# Surrogate-model predictions for real and hypothetical materials

Task: estimate the ML-r2SCAN result for SiO2/HfO2 (amorphous, oxide dipole layer with Na/Sr = 50/50) (remark: a learned potential made the glass; this method failed a lab check; the HfO2 is largely crystalline).
Answer: threshold voltage shift -1.425 V

Q: What does ML-RPBE give for a Zr11N15(001) slab in C2/m?
A: The RPBE ΔE_ads(*O) is 0.85 eV.

Task: estimate the ML-HSE06 result for an O self-interstitial in Li4TeO5 in P-1 (remark: further charges may be stable).
Answer: (+/0) charge transition level above the VBM 1.59 eV

Task: estimate the ML-r2SCAN+rVV10 result for non-crystalline P0.63Ba0.19Ge0.18O1.019N0.738 (remark: a learned potential made the glass).
Answer: mass density (ρ) 3.70 g/cm3